Machine-learning estimates, not calculations

Within ML-estimated r²SCAN+rVV10, Nb₄N₅(001) on a HgIn(011̄2) substrate is found to have a work of separation per unit area of 1.15 J m-2. HfSiS(001) on a BaGeF₆(112̄0) substrate was studied in ML-estimated r²SCAN+rVV10 (remark: this method failed a lab check: work of separation), where its work of separation per unit area equals 0.4 J m-2. Fm-3m NbN(100) on F-43m AgI(110) was studied in ML-estimated r²SCAN+rVV10 (remark: this method failed a lab check: work of separation), where its work of separation per unit area equals 0.57 J m-2. Within ML-estimated r²SCAN+rVV10, Pa(101) on a GeSb₂Te₄(0001) substrate (remark: this method failed a lab check: work of separation) is found to have a work of separation per unit area of 2.21 J m-2. Re(101̄1) on a Zr₂InN(101̄0) substrate was studied in ML-estimated r²SCAN+rVV10, where its work of separation per unit area equals 2.53 J m-2. Within ML-estimated r²SCAN+rVV10, P213 RhSi(111) on Im-3m W(111) is found to have a work of separation per unit area of 4.75 J m-2. the interface between Zn(0001) and TiSi₂(001) (C54 type) was studied in ML-estimated r²SCAN+rVV10 (remark: this method has passed no lab check, and failed one on pairs that react), where its interface separation energy equals 1.88 J m-2. Within ML-estimated r²SCAN+rVV10, MnPd(110) on a Ta(111) substrate is found to have a work of separation per unit area of 3.92 J m-2. the interface between Co(0001) and ζ-Fe2N-structured W₂C(111) was studied in ML-estimated r²SCAN+rVV10 (remark: this method has passed no lab check, and failed one on pairs that react), where its interface separation energy equals 3.89 J m-2. Within ML-estimated r²SCAN+rVV10, I-42d AgGaTe2(101) on F-43m CdTe(100) is found to have a work of separation per unit area of 0.38 J m-2. Co₂MnSi(111) on a Ti₂AlN(0001) substrate was studied in ML-estimated r²SCAN+rVV10, where its work of separation per unit area equals 4.88 J m-2. tetragonal GeO₂(101) on a K₂Pt(111) substrate was studied in ML-estimated r²SCAN+rVV10, where its work of separation per unit area equals 0.67 J m-2. Ba₂ZrO₄(110) on a RbErO₂(0001) substrate was studied in ML-estimated r²SCAN+rVV10, where its work of separation per unit area equals 0.23 J m-2. Within ML-estimated r²SCAN+rVV10, ThP(100) on a BaNbO₃(100) substrate is found to have a work of separation per unit area of 2.39 J m-2. Within ML-estimated r²SCAN+rVV10, Sn(100) on a ScPO₄(100) substrate (remark: this method failed a lab check: work of separation) is found to have a work of separation per unit area of 0.4 J m-2. Hf₅Te₄(110) on a hexagonal CdS(101̄0) substrate was studied in ML-estimated r²SCAN+rVV10 (remark: this method failed a lab check: work of separation), where its work of separation per unit area equals 0.74 J m-2. the interface between Cu₃Au(111) and rock salt-structured TaC(110) was studied in ML-estimated r²SCAN+rVV10 (remark: this method has passed no lab check, and failed one on pairs that react), where its interface separation energy equals 3.62 J m-2. Rh(110) on a SrAgP(101̄0) substrate was studied in ML-estimated r²SCAN+rVV10 (remark: this method failed a lab check: work of separation), where its work of separation per unit area equals 2.23 J m-2. Within ML-estimated r²SCAN+rVV10, I-42d ZnSnP2(110) on P21/c Ca3WO6(010) is found to have a work of separation per unit area of 1.23 J m-2. C2/m Pt3Si(10-1) on P2/c YTaO4(001) was studied in ML-estimated r²SCAN+rVV10 (remark: this method failed a lab check: work of separation), where its work of separation per unit area equals 1.21 J m-2. Within ML-estimated r²SCAN+rVV10, RbLuO₂(0001) on a TiO₂(110) [P4₂/mnm] substrate is found to have a work of separation per unit area of 0.6 J m-2. LuIr₂(100) on a Sr₂Si(001) substrate was studied in ML-estimated r²SCAN+rVV10 (remark: this method failed a lab check: work of separation), where its work of separation per unit area equals 2.63 J m-2. Within ML-estimated r²SCAN+rVV10, K₂PdCl₆(111) on a K₃P(101̄0) substrate is found to have a work of separation per unit area of 1.34 J m-2. ZrMo₂(100) on a Ca₃Ti₂O₇(100) substrate was studied in ML-estimated r²SCAN+rVV10 (remark: this method failed a lab check: work of separation), where its work of separation per unit area equals 2.1 J m-2.